Machine-learning estimates, not calculations

Within ML-r2SCAN+rVV10, P-1 HfZrO<sub>4</sub>(110) [baddeleyite (110)] on top of P2<sub>1</sub>2<sub>1</sub>2<sub>1</sub> BaSiO<sub>3</sub>(001) is found to have a work of separation of 1.34 J/m².